# Predictions of a model fitted to DFT for possibly hypothetical materials

Task: estimate the ML-r²SCAN+rVV10 shifted to the HSE06 gap result for K₂NiZn₂Se₄ (No. 12).
Answer: predicted absorption onset relative to the band gap 0.350 eV